Surrogate-model predictions

When a complex of silicon-site aluminum and a fluorine interstitial defect in 4H-SiC [P6₃mc, No. 186] is calculated with estimated HSE06, the complex binding energy (Al(Si)⁻ + Fᵢ⁺ -> (Al(Si)–Fᵢ)⁰, energy released on pairing) is 1.04 eV.